Mg3Zr3Sn2Ru [R-3m] / ML-DFT-r2SCAN / predicted band gap 0.00 eV
Sr4Zr3O10 [I4/mmm] / ML-DFT-r2SCAN / predicted band gap 3.90 eV
trigonal Nb₂₁Co₁₄Cu₄Pt₁₅Au₃ [No. 164] / ML-DFT-r2SCAN / predicted band gap 0.00 eV
Zn2Te [P4/nmm] / ML-r²SCAN+rVV10 / predicted band gap 0.00 eV